{"compound": "Sc", "space_group": "Fm-3m", "system": "dilute Cu solute", "method": "ML-r2SCAN", "heat of solution from its element [eV]": 0.19}
{"compound": "trigonal Ca₃Zn₂O₅", "space_group": "P3m1", "method": "ML-r2SCAN", "formation energy [eV/atom]": -2.51}
{"compound": "monoclinic Mn₃GaH₇C₃NO₁₁", "space_group": "P2₁/c", "method": "ML-r²SCAN+U", "hole mass [m_e]": 20.3}
{"compound": "P6/mmm ThNi₂ (101̄1)/I4̄ Cu₂ZnSnS₄ (100) junction", "method": "ML-r²SCAN+rVV10", "remark": "this method failed a lab check", "work of separation [J/m²]": 2.59}
{"compound": "cubic SnSe₃O₈", "space_group": "Ia3̄", "method": "ML-r2SCAN", "static dielectric constant": 9.5}
{"compound": "rhombohedral Y₃AlFe₄F₂₄(101̄1) surface", "space_group": "R3̄", "system": "from the bulk band edges", "method": "ML-HSE06", "ionization energy [eV]": 11.15}
{"compound": "a-B₇C₇₆H₁₇ (2.886 g/cc)", "method": "ML-r²SCAN+rVV10", "remark": "a learned potential made the glass", "formation energy [eV/atom]": 0.48}
{"compound": "NiGa2GeO4", "space_group": "P2/c", "method": "ML-r²SCAN+U", "formation energy [eV/atom]": -1.53}
{"compound": "monoclinic Ba₅CaO₆", "space_group": "C2/m", "system": "Ba self-interstitial", "method": "ML-r²SCAN with HSE06 band edges", "remark": "further charges may be stable", "transition level above valence band (+1/0) [eV]": 3.43}
{"compound": "interface between a-Ge₀.₈Sr₀.₂O₁.₈ and Ge₇Sn", "method": "ML-r²SCAN with hybrid band edges", "remark": "a learned potential made the glass; this method failed a lab check", "electron barrier [eV]": 1.75}
{"compound": "MoTe2", "space_group": "R3m", "system": "interstitial Mo", "method": "ML-HSE06", "remark": "further charges may be stable", "transition level above valence band (+1/0) [eV]": 0.92}
{"compound": "LaScPd2Ge2", "space_group": "P21/m", "method": "ML-r2SCAN", "bulk modulus [GPa]": 107}
{"compound": "a-Sb₅₂Ge₂₁S₁₈P₉", "method": "ML-r²SCAN+rVV10", "remark": "a learned potential made the glass", "formation energy [eV/atom]": 0.05}
{"compound": "monolayer BiOBr on RuO2(110)", "method": "ML-r²SCAN+rVV10", "unrelaxed work of separation [J/m²]": 0.40}
{"compound": "orthorhombic Cu₃MnS₄(100) surface", "space_group": "Pmn2₁", "method": "ML-r2SCAN", "work function [eV]": 5.96}
{"compound": "tetragonal Cs₃MnCl₅", "space_group": "I4/mcm", "method": "ML-r²SCAN+U+rVV10", "predicted band gap [eV]": 4.55}
{"compound": "orthorhombic CaNiSi₃", "space_group": "Cmmm", "method": "ML-r2SCAN", "plasma frequency [eV]": 4.46}
{"compound": "triclinic Ag₅Au₄Al", "space_group": "P1̄", "method": "ML-r2SCAN", "plasma frequency [eV]": 7.09}
{"compound": "monoclinic Se₉H₁₀AgBiO₂", "space_group": "P2₁", "method": "ML-r²SCAN+rVV10", "mean electron effective mass [m_e]": 1.01}
{"compound": "P6₃/mmc InSe (0001)/P4₂/mnm TiO₂ (110) junction, coincidence cell 2", "method": "ML-r²SCAN+rVV10", "remark": "this method failed a lab check", "work of separation [J/m²]": 0.25}
{"compound": "rhombohedral Gd₂Am₃Sc₃Al₄O₁₈", "space_group": "R3m", "method": "ML-r2SCAN", "formation energy [eV/atom]": -3.51}
{"compound": "Li3Al7P8", "space_group": "P1", "system": "(02-1) surface", "method": "ML-r²SCAN+rVV10", "ionization energy [eV]": 5.35}
{"compound": "I4/mcm W₂B (211)/P6₃/mmc SrCuAs (0001) junction", "method": "ML-r²SCAN+rVV10", "remark": "this method failed a lab check", "work of separation [J/m²]": 1.46}
{"compound": "triclinic Ca₅Ti₁₁Cu₆Sn₆Sb₈", "space_group": "P1", "method": "ML-r²SCAN+rVV10", "plasma frequency [eV]": 1.07}
{"compound": "film of I4/mmm MoSi₂ (101) on Fd3̄m MgAl₂O₄ (100)", "method": "ML-r²SCAN+rVV10 with HSE06 band edges", "remark": "this method failed a lab check", "electron barrier [eV]": 2.79}
{"compound": "interface between a-Ge₂Nb₂O₉ and GaN", "method": "ML-r²SCAN with hybrid band edges", "remark": "a learned potential made the glass; this method failed a lab check", "electron barrier [eV]": 1.14}
{"compound": "Ba6Sr20HgO26", "space_group": "I4mm", "method": "ML-DD-r²SCANH with spin-orbit coupling", "predicted band gap [eV]": 3.69}
{"compound": "orthorhombic Yb₃Mg₃Pd₈Au₂", "space_group": "Pnc2", "method": "ML-r2SCAN", "plasma frequency [eV]": 3.04}
{"compound": "tetragonal SrRuGe", "space_group": "P4/nmm", "method": "ML-r2SCAN", "plasma frequency [eV]": 1.44}
{"compound": "crystalline Al₃Re deposited on a-ZrO₂", "method": "ML-r2SCAN", "remark": "a learned potential made the glass", "unrelaxed work of separation [J/m²]": 2.48}
{"compound": "F4̄3m AlAs (110)/P2₁/c PrCuS₂ (110) junction", "method": "ML-r²SCAN+rVV10", "remark": "this method failed a lab check", "work of separation [J/m²]": 0.82}
{"compound": "Fm3̄m PbSe (100) with a Pm3̄m BaSnO₃ (100) overlayer", "method": "ML-r²SCAN+rVV10 with HSE06 band edges", "valence offset (film less substrate) [eV]": -2.61}